crystal & functional & smallest cross-interface atomic separation [angstrom] \\
\hline
cubic Rb2SnCl6(111)/cubic PrN(100) & ML-r²SCAN+rVV10 & 3.14 \\
cubic SrO(100)/tetragonal IrO2(101) & ML-r²SCAN+rVV10 & 2.07 \\
tetragonal BiOCl(001)/cubic GaP(110) & ML-r²SCAN+rVV10 & 3.16 \\
cubic YPt2(100)/cubic BAs(110) & ML-r²SCAN+rVV10 & 2.12 \\